Surrogate-model predictions

We ran surrogate r2SCAN+rVV10 on cubic SrMg(110) on top of tetragonal MoSi₂(101) and found that its interfacial work of separation is 2.14 J m⁻².